# Estimates from a network trained on simulations for possibly hypothetical materials

ML-r²SCAN run on Mn1 Pt2 Yb1 (space group No. 26) finished: predicted energy band gap = 0.00 eV